CaAgSi [P-62m]; ML-r2SCAN; Debye velocity 3.30 km/s
Sr4Ni3Ga [#25]; ML-r2SCAN; Debye velocity 2.07 km/s
Rb5Tc2O6 [#15]; ML-r2SCAN; Debye velocity 1.97 km/s
Y2FeZn2 [#12]; ML-r2SCAN; Debye velocity 2.23 km/s
Ca2Pd3CuAs4 [#115]; ML-r2SCAN; Debye velocity 2.06 km/s
LaFe3 [#166]; ML-r2SCAN; Debye velocity 2.42 km/s
LuCu3Cr4O12 [#204]; ML-r2SCAN+U; Debye velocity 4.70 km/s
CaFe2Ni3Pt5 [#47]; ML-r2SCAN; Debye velocity 2.70 km/s
Hf4RhAu [P4/mmm]; ML-r2SCAN; Debye velocity 2.28 km/s
CaY3Te4 [#221]; ML-r2SCAN; Debye velocity 2.58 km/s
AgVF6 [#148]; ML-r2SCAN; Debye velocity 1.51 km/s
NiRuAl [#129]; ML-r2SCAN; Debye velocity 3.92 km/s